Surrogate-model predictions

ML-predicted r2SCAN+rVV10 gives a hexagonal Zr3Al3C5(0001)/H-phase Ti2AlN(0001) junction a work of interfacial separation of 3.84 J/m².

ML-predicted r2SCAN+rVV10 predicts that an orthorhombic BaBr2(001)/rhombohedral La4Ti3O12(0001) junction has a work of interfacial separation of 0.59 J/m².

ML-predicted r2SCAN+rVV10 gives Fm-3m Ag(110) on I4/mcm Co2B(101) a work of interfacial separation of 2.52 J/m².

ML-predicted r2SCAN+rVV10 gives Fm-3m CoSi2(111) on I41/amd ScPO4(100) (remark: this method failed a lab check: work of separation) a work of interfacial separation of 0.57 J/m².

ML-predicted r2SCAN+rVV10 predicts that P-6m2 ZrTe(11-20) on Fd-3m SrPd2(100) has a work of interfacial separation of 1.85 J/m².

ML-predicted r2SCAN+rVV10 gives a B35 CoSn(0001)/hexagonal Ti(0001) junction a work of interfacial separation of 5.11 J/m².

ML-predicted r2SCAN+rVV10 gives a cubic ZrOS(100)/cubic SrO(100) junction a work of interfacial separation of 1.52 J/m².

ML-predicted r2SCAN+rVV10 predicts that an orthorhombic InS(100)/tetragonal PbTiO3(100) junction has a work of interfacial separation of 0.65 J/m².